Machine-learning estimates, not calculations

Calculations on a film of hexagonal molybdenum monocarbide (101̄1) on tetragonal silver tetrafluoroaurate (110) with ML-r2SCAN+rVV10 (remark: this method failed a lab check: work of separation) yield a work of separation per unit area of 2.99 J/m^2.

Calculations on a film of sodium(110) on zirconia(001) (baddeleyite type) with ML-r2SCAN+rVV10 (remark: this method failed a lab check: a work of adhesion's change between two substrates) yield an interface separation energy of 0.78 J/m^2.

Calculations on a film of hafnium(0001) on Sn-ended 211 MAX-type titanium tin carbide (0001) with ML-r2SCAN+rVV10 (remark: this method has passed no lab check, and failed one on pairs that react) yield an interface separation energy of 3.43 J/m^2.

Calculations on a film of orthorhombic ruthenium diphosphide (101) on tetragonal barium tungstate (001) with ML-r2SCAN+rVV10 yield a work of separation per unit area of 0.58 J/m^2.

With ML-r2SCAN+rVV10, we obtain for Pm-3m MgAg(100) on I4/mcm RbN3(001) (remark: this method failed a lab check: work of separation) a work of separation per unit area of 0.61 J/m^2.

Calculations on a film of monoclinic indium niobate (010) on trigonal magnesium iodide (0001) with ML-r2SCAN+rVV10 yield a work of separation per unit area of 0.31 J/m^2.

With ML-r2SCAN+rVV10, we obtain for Pn-3m SiC2N4(110) on C2/m MgV2O6(001) a work of separation per unit area of 0.34 J/m^2.

Calculations on a film of cubic HoMg(100) on trigonal Rb₂PtC₂(101̄0) with ML-r2SCAN+rVV10 (remark: this method failed a lab check: work of separation) yield a work of separation per unit area of 0.69 J/m^2.